Estimates for ideal, clean interfaces

With ML-predicted r2SCAN+rVV10, we obtain for P63/mmc Hf2S(0001) on P63/mmc K3Bi(10-10) (remark: this method failed a lab check: work of separation) a work of separation of 0.86 J/m². With ML-predicted r2SCAN+rVV10, we obtain for BaAgP(0001) (P6_3/mmc) covered by Fe4N(111) (Pm-3m) (remark: this method failed a lab check: work of separation) a work of separation of 0.93 J/m².